Output of a DFT surrogate for real and hypothetical materials.

Formula & Symmetry & Case & Functional & Remark & Result \\
\hline
La$_4$C$_3$ & No. 220 & (321) surface plane & ML-r²SCAN & - & IP 2.53 eV \\
amorphous Ti82Sc18 oxide & - & - & ML-r2SCAN+rVV10 & a learned potential made the glass & modulus of elasticity 127 GPa \\
Ca$_2$In on top of InAlAs$_2$(001) & - & - & ML-r²SCAN & - & γ$_{int}$ -1.08 J/m² \\
63.5Nb$_2$O$_5$·26.1TiO$_2$·10.4Ga$_2$O$_3$ glass & - & - & ML-r2SCAN with HSE06's shift & a learned potential made the glass; this method failed a lab check & estimated Tauc band gap 4.17 eV \\
ZrZn$_2$ on top of AlGaN$_2$(000$\bar{1}$) & - & - & ML-r2SCAN with HSE06 band edges & this method failed a lab check & electron injection barrier 1.84 eV \\
CaY$_3$Ru$_2$ & No. 123 & V$_\text{Ca}$[0], Ca-rich & ML-r²SCAN & - & formation energy E$_f$ 1.42 eV \\
AgBaF$_3$ & No. 161 & - & ML-r²SCAN & - & estimated electronic band gap 2.74 eV \\
La2O3 & P-3m1 & (0001) surface & ML-r²SCAN & - & specific surface energy 0.79 J/m² \\